Estimates, from a fitted model

compound | ML-estimated static dielectric constant ε_s
NdSc0.75Al0.25O3 (space group Pnma) 23.2
Cd0.4Pb0.6F2 20.9
V0.06Cr0.94O3.1 6.9
H2HgS2 10.5
HfTi3Pb4Se10S2 109
Pb0.82Mn0.18F2 25.7
ZnSiGaHO5 7.7
AgYMoWO8 13.5
Ca3FeO4 13.9
Pb0.83Cd0.17F2 26.8
GeTiO4 33.3
KCuH3 8.3
Bi0.55Y0.45VO4 (space group I41/amd) 24.2
Pm2Er3Nb3Ti3O21 24.8
Cr0.81O2V0.19 18.3
Li3.12P0.5As0.5O4 6.4
AuScO3 13.1
Sr6Mg3W4O21 18.1
La6SO12 16.3
GeIrO4 14.6
K2HfTe3O12 11.8
Ba0.88Ca0.12ZrO3 53
Sr3CoTaS7 14.5
Ce2Ge2O7 13.3